Approximate values from a learned model for known or invented materials (not calculations).

We ran ML-r2SCAN+rVV10 on Pt(111) on Mg2SiO4(100) (olivine structure) (remark: this method failed a lab check) and found that its work of interfacial separation per unit area is 1.03 J/m².